The following values are all machine-learning estimates of the named functional's results, rather than calculations or measurements. Some random noise has been added.

Using ML-HSE, we find that the complex binding energy (neutral pair from neutral constituents, positive if bound) for the vacancy–antimony complex (VAs–SbAs) in zinc blende AlAs (No. 216) is about 0.3 eV.
ML-HSE binding energy (positive if they attract) (between neutral defects) for a complex of Mg at the Ga position and Au at an interstitial site in wurtzite GaN (P6₃mc, #186): 1.9 eV.
For Cl on Se's site next to interstitial Co in 2H-WSe2 (P63/mmc), the ML-HSE pair binding energy (positive if bound) for neutral defects is 0.3 eV.
Within the ML-HSE approximation, the binding energy (positive if they attract) (between neutral defects) for a defect pair of a Sr-for-Si substitution and H in an interstitial position in tetragonal Hf1 O4 Si1 (#141) takes the value 6.27 eV.
Within ML-HSE, the pair binding energy (neutral pair from neutral constituents, energy cost of separating the pair) for the tungsten–yttrium complex (WB–YB) in cubic BAs (F-43m) comes to 1.3 eV.
Within ML-HSE, the pairing energy (positive = bound) for neutral defects for interstitial Au next to interstitial Nb in cubic BAs (F-43m) comes to 1.6 eV.
For the binding energy (positive if they attract) (between neutral defects) for Sc on Al's site next to interstitial Nb in rhombohedral LaAlO3 (R-3c), the ML-HSE value is about 0.86 eV.
Here the pair binding energy for neutral pair from neutral constituents (> 0 is attractive) for the (Ca_Hf–Cu_Hf) defect complex in monoclinic HfO2 is given by ML-HSE as 0.0 eV.
